compound & symmetry & method & result \\
\hline
Sr$_{3}$Pt$_{4}$Al$_{4}$ & I$\bar{4}$3m, cubic & ML-r2SCAN & interband ε2 (0.5 eV) 71 \\
BaCaWF$_{7}$ & P2$_{1}$/c, monoclinic & ML-r²SCAN+U & volume 15 Å³ per atom \\